Estimated by a model fitted to DFT

polar orthorhombic hafnium dioxide, Hf-vacancy-assisted migration of Hf-site In, 5- charge state by ML-estimated r2SCAN meta-GGA → migration barrier 2.42 eV
TiO2 in I41/amd, Br migration by the vacancy mechanism, anatase, on O's site, paired with a vacancy of O, charge +3 by ML-predicted r2SCAN meta-GGA → migration barrier 2.03 eV
monoclinic zirconium oxide, W hopping between interstitial positions, neutral charge state by ML-r2SCAN meta-GGA → migration barrier 2.74 eV
zinc-blende aluminum arsenide, Zr hopping between interstitial positions, 2+ charge state by ML-HSE06 hybrid DFT → migration barrier 1.87 eV